Estimates from a network trained on simulations for known or invented materials.

NiTl2Cl3F [Immm] | ML-r2SCAN+U | CBM effective mass 2.36 m_0
Ba2HCl2F [P-4m2] | ML-r2SCAN+rVV10 | CBM effective mass 0.68 m_0
Sm5H12BaCl2O11P2 [C2/m] | ML-r2SCAN+rVV10 | CBM effective mass 1.80 m_0
CuAgK2H6 [C2] | ML-r²SCAN | CBM effective mass 0.53 m_0
ScInOBr2F2 [C2] | ML-r2SCAN+rVV10 | CBM effective mass 0.70 m_0
Mg3SbP [Pmmn] | ML-r2SCAN+rVV10 | CBM effective mass 0.33 m_0
C4H8FN3O [P21/c] | ML-r2SCAN+rVV10 | CBM effective mass 4.3 m_0
KH2I3 [C2/c] | ML-r²SCAN | CBM effective mass 0.62 m_0
C15H8Br5NO3 [R-3m] | ML-r2SCAN+rVV10 | CBM effective mass 6.0 m_0
GaMgF5 [Immm] | ML-r²SCAN | CBM effective mass 0.56 m_0
Ag4Na2Si6O15 [C2/c] | ML-r²SCAN | CBM effective mass 0.59 m_0
GaZn2RbS4 [I222] | ML-r2SCAN+rVV10 | CBM effective mass 0.29 m_0
CuC5N2H5Cl [P-1] | ML-r2SCAN+rVV10 | CBM effective mass 5.0 m_0
AuTeO4 [Pca21] | ML-r²SCAN | CBM effective mass 1.38 m_0
SrLi4Ca3Fe4O12 [Pbca] | ML-r²SCAN | CBM effective mass 28 m_0
CrPr6O12 [R-3] | ML-r²SCAN | CBM effective mass 10.9 m_0
Ba6CaZrB6O18 [R-3] | ML-r²SCAN | CBM effective mass 6.8 m_0
HfLi3CO13 [P21] | ML-r²SCAN | CBM effective mass 20.5 m_0
GaMgBaF6 [C2] | ML-r²SCAN | CBM effective mass 1.92 m_0
RhLiS2 [P3m1] | ML-r²SCAN | CBM effective mass 0.58 m_0
Mn2La2O3Te2 [I4/mmm] | ML-r²SCAN | CBM effective mass 1.66 m_0
Ca2CsI5 [P4/nmm] | ML-r2SCAN+rVV10 | CBM effective mass 0.74 m_0
C20H44Li2N4 [C2/c] | ML-r2SCAN+rVV10 | CBM effective mass 2.68 m_0
RbCsI2F16 [P213] | ML-r²SCAN | CBM effective mass 2.64 m_0
Cd3Fe3H15NO2 [P4/nmm] | ML-r2SCAN+rVV10 | CBM effective mass 0.66 m_0
Al2SiS3O2 [P4/nmm] | ML-r2SCAN+rVV10 | CBM effective mass 0.49 m_0
Lu2Pr2SrO7 [I4/mmm] | ML-r²SCAN | CBM effective mass 0.68 m_0
C10H20N2Cl8 [Pc] | ML-r2SCAN+rVV10 | CBM effective mass 6.0 m_0
C7H13Cl2N3O2 [P-1] | ML-r2SCAN+rVV10 | CBM effective mass 7.2 m_0
C12H4Cl6 [C2/c] | ML-r2SCAN+rVV10 | CBM effective mass 3.3 m_0
V2CaO2F8 [C2/m] | ML-r2SCAN+rVV10 | CBM effective mass 14.4 m_0
NpSr2Rb3S6 [C2] | ML-r2SCAN+rVV10 | CBM effective mass 7.1 m_0